A machine-learned model estimated all of the following values to approximate the stated functional; they are not calculations or measurements. Some random noise has been added.

What does ML-predicted r2SCAN give for the energy of segregation (dopant at the optimal interface site minus dopant in the semiconductor) of a single Hf interstitial sitting between the amorphous Al2Si2O7 film and the Ge(001) surface (remark: an idealized interface; a learned potential made the glass)? -5.2 eV.
For the nearest-neighbour pair of the Ru-on-Zn substitution and the Pd_i defect in ZnO (P63mc) (remark: all defects neutral), the defect-pair binding energy expected from ML-predicted HSE06 is 1.5 eV.
The ML-predicted HSE06 functional places the defect-pair binding energy (all species neutral, positive for attraction) for the Sr-on-N substitution and the Ti interstitial on neighbouring sites in Si2N2O at 2.70 eV.
Evaluating the neutral-state binding energy for the C_O substitutional defect as a nearest neighbour of a single Y atom replacing Cu in Cu2O with ML-predicted HSE06 gives 0.99 eV.
The ML-predicted HSE06 sequential binding energy (energy with which the preformed neutral cluster holds one further neutral interstitial) for Si (Fd-3m) containing an extra B atom between lattice sites attached to a vacancy with four B on neighbouring lattice sites is 4.0 eV.
The ML-predicted r2SCAN prediction for the energy of segregation (dopant at the optimal interface site minus dopant in the semiconductor) of the In-on-Ge substitution at the Ge(001) face beneath a layer of amorphous SiO2 (remark: an idealized interface; a learned potential made the glass) is about -1.0 eV.
ML-predicted HSE06 trapping energy (energy released when the neutral cluster binds one more neutral interstitial) for silicon containing an extra Hf atom between lattice sites attached to the vacancy-centred P3V cluster: 3.2 eV.
For reference, the ML-predicted HSE06 binding energy for the first-neighbour pair formed by the P-on-O substitution and O at an interstitial site in bixbyite Sc2O3 (remark: all defects neutral) is about 2.3 eV.
For the F_i defect trapped by a vacancy decorated with one Se on adjacent substitutional sites in germanium, we find the ML-predicted HSE06 capture energy (drop in energy on adding one neutral interstitial to the neutral cluster) to be 1.8 eV.
[ML-predicted r2SCAN+rVV10] The impurity-modified work of separation for Ta(110) on orthorhombic perovskite-type YAlO3(100) with H impurities at 3.9e14 cm⁻² where the two meet (remark: this method failed a lab check: a work of adhesion's change between two substrates) is 1.65 J/m².
Within the ML-predicted r2SCAN approximation, the minimum segregation energy (interface minus semiconductor interior, at the most favourable site) for one Zn atom in an interstitial position at the LaPt5/Ge(111) interface (remark: an idealized interface) takes the value about -2.7 eV.
